According to ML-r2SCAN+rVV10, a neutral zinc vacancy (V_Zn) in Hf3Zn2Ga2 (Immm, orthorhombic) (in the zinc-rich limit) has a defect formation energy of 1.89 eV.
According to ML-r²SCAN, a neutral tungsten vacancy (V_W) in ZnCuW2O8 (I41/a, tetragonal) (in the tungsten-rich limit) has a defect formation energy of 13.34 eV.